Surrogate-model predictions

| crystal | symmetry | system | theory | remark | result |
|---|---|---|---|---|---|
| monoclinic HfO2 | P21/c | Al on Hf's site next to Cd on Hf's site | ML-estimated HSE06 | - | binding energy (positive if they attract) (between neutral defects) 1.25 eV |
| wurtzite AlN | - | complex of an empty N lattice site and K occupying one Al site at nearest-neighbour separation | ML-predicted HSE06 | shallow levels aren't counted | +2/+1 thermodynamic level (from VBM) 0.82 eV |
| wurtzite ZnO | P63mc | Cl_O-Mg_Zn complex | ML-estimated HSE06 | - | binding energy (positive if they attract) (between neutral defects) -0.11 eV |
| β-Ga2O3 | - | Y on Ga's site next to interstitial N | ML-predicted HSE06 | - | stabilization energy of the pair in Y_Ga(0) + N_i(0) → Y_Ga–N_i(0) 0.18 eV |
| α-Al2O3 | - | Se occupying one O site and Ge substituting for Al side by side | ML-HSE06 | shallow levels aren't counted | CBM-referenced depth of ε(-1/-2) 0.55 eV |
| β-Si3N4 | - | substitutional Y on the Si site as a nearest neighbour of an interstitial H atom | ML-predicted HSE06 | - | binding energy with pair and constituents neutral 4.61 eV |
| diamond cubic Si | Fd-3m | interstitial Li next to interstitial vanadium (V, which isn't a vacancy) | estimated DFT-HSE06 | - | complex binding energy (Li(i)^{•} + vanadium(i)^{•} -> (Li(i)–vanadium(i))^{••}, > 0 is attractive) -0.05 eV |
| monoclinic ZrO2 | P21/c | As_O-O_i pair | ML-HSE06 | shallow levels aren't counted | -1/-3 level relative to the VBM 3.33 eV |